monoclinic Ag<sub>2</sub>Al<sub>2</sub>Se<sub>3</sub>Te in C2, no. 5, magnesium-on-aluminum substitution (Mg<sub>Al</sub>), in the growth limit that most favours this defect by ML-r²SCAN+rVV10 with HSE06 band edges (remark: further charges may be stable) -> formation energy in the 0 charge state with the Fermi level at the valence band maximum 1.50 eV
orthorhombic strontium tetraborate (SrB<sub>4</sub>O<sub>7</sub>) in Pmn2<sub>1</sub>, no. 31 by ML-r2SCAN meta-GGA -> average volume per atom 8.44 A^3/atom
tetragonal lanthanum niobium oxide (La<sub>2</sub>NbO<sub>5</sub>) in P4mm, no. 99 by ML-r2SCAN meta-GGA -> plasma frequency along the direction where it is lowest 0.04 eV
tetragonal rubidium thallium tin bromide (RbTlSnBr<sub>4</sub>) in I4mm, no. 107 by ML-r²SCAN+rVV10 -> estimated E<sub>g</sub>^SOC 0.91 eV
rhombohedral B<sub>15</sub>CaGd<sub>2</sub>Na<sub>7</sub>O<sub>30</sub> in R32, no. 155 by ML-r²SCAN shifted to the HSE06 gap -> birefringence Δn at long wavelengths 0.0063
orthorhombic ClCrH<sub>2</sub>N in Pmma, no. 51, at T = 300 K by ML-r²SCAN+rVV10 -> median group speed of heat-conducting phonon modes 3.12 km s⁻¹
monoclinic Y-Ni compound YNi<sub>2</sub> in P2/m, no. 10 by ML-r2SCAN meta-GGA -> interband ε<sub>2</sub> at 0.75 eV 56
SnO2 in Pbcn, (110) surface by ML-r2SCAN meta-GGA -> estimated E<sub>g</sub>,surf 1.31 eV
LaInSi in Pnma by ML-r2SCAN meta-GGA -> ε<sub>2</sub> at 633 nm 20.5
NiPdTc2O6 in R3 by ML-r²SCAN+U -> estimated direct-gap volume deformation potential a<sub>V</sub> 0.10 eV
monoclinic Ni-Zn-Pt compound NiZn<sub>3</sub>Pt<sub>4</sub> in C2/m, no. 12 by ML-r2SCAN meta-GGA -> theoretical density 15.5 g/cm3
tetragonal magnesium gold indium sulfide (Mg<sub>2</sub>AuInS<sub>4</sub>) in I-42m, no. 121 by ML-r2SCAN meta-GGA -> electron effective mass along c 0.232 m_e